Provenance: each value below was estimated by a machine-learned model emulating the named method, and none was calculated or measured. Some random noise has been added.

[ML-HSE06] The binding energy for neutral defects (positive = bound) for Re on Si's site next to S on Si's site in zinc-blende SiGe (F-43m, an ordered alloy) is 1.81 eV.
The ML-r2SCAN functional places the film-substrate work of separation (including relaxation, with the impurity remaining on the surface where it is more stable) for the gold(111)/Pd-ended PdCoO2(0001) boundary decorated with 6.3e14 atoms/cm² of sulfur (remark: not checked against measurements) at 0.0 J/m^2.
Applied to an overlayer of niobium(110) on Ta-ended tungsten carbide-structured tantalum nitride (0001) with 11.4 chlorine atoms per square nanometre at the buried interface (remark: not checked against measurements), ML-r2SCAN gives the relaxed work of separation (impurity left on the energetically preferred surface) as about 0.5 J/m^2.
[ML-HSE06] The binding energy (positive if they attract) (between neutral defects) for an As–O defect pair (As$_{\mathrm{Si}}$–O$_{\mathrm{i}}$) in disilicon dinitride oxide (Cmc2$_{1}$, orthorhombic) is 4.0 eV.
According to ML-r2SCAN, the segregation energy (minimum dopant energy over interface sites minus its energy within the semiconductor) for a substitutional boron atom at the interface that silicon(100) forms with hafnium nitride (remark: an idealized interface) equals -0.3 eV.
